Machine-learning estimates, not calculations

With estimated HSE06 hybrid DFT, we obtain for As on N's site next to interstitial Fe in wurtzite GaN (P63mc) (remark: shallow levels aren't counted) a transition level above valence band (+1/0) of 2.67 eV.
Calculations on the strontium-nickel pair (Sr$_\text{Hf}$–Ni$_\text{i}$) in monoclinic HfO$_2$ with ML-estimated HSE06 hybrid DFT (remark: shallow levels aren't counted) yield a transition level above valence band (+2/+1) of 0.58 eV.
Calculations on the phosphorus-titanium pair (P$_\text{Hf}$–Ti$_\text{Hf}$) in Hf1 O4 Zr1 (#7) (an ordered alloy) with ML-predicted HSE06 hybrid DFT (remark: shallow levels aren't counted) yield a transition level above valence band (+2/+1) of 0.59 eV.
Calculations on Ba on Zr's site next to Nb on Zr's site in monoclinic ZrO2 (P21/c) with surrogate HSE06 hybrid DFT (remark: shallow levels aren't counted) yield a transition level above valence band (-2/-3) of 4.86 eV.
With surrogate HSE06 hybrid DFT, we obtain for S on Si's site next to Te on Si's site in 4H-SiC (P63mc) (remark: shallow levels aren't counted) a transition level above valence band (+1/0) of 2.34 eV.
With ML-predicted HSE06 hybrid DFT, we obtain for Be on Al's site next to Li on Al's site in α-Al2O3 (R-3c) (remark: shallow levels aren't counted) a transition level above valence band (-1/-2) of 1.83 eV.
Calculations on the bromine-bromine pair (Br$_\text{N}$–Br$_\text{N}$) in 2H-AlN with surrogate HSE06 hybrid DFT (remark: shallow levels aren't counted) yield a transition level above valence band (+2/0) of 4.29 eV.